a-Al2O3–BeTi interface, with 2 interfacial O atoms per nm²; ML-r2SCAN (remark: a learned potential made the glass; this method failed a lab check); effective work function 3.71 eV
a-ZrO2–PdZr interface; ML-r2SCAN (remark: a learned potential made the glass; this method failed a lab check); effective work function 3.76 eV
Cd3Sr on amorphous HfO2; ML-r2SCAN (remark: a learned potential made the glass; this method failed a lab check); effective work function 3.32 eV
a-ZrO2–SiW interface; ML-r2SCAN (remark: a learned potential made the glass; this method failed a lab check); effective work function 4.05 eV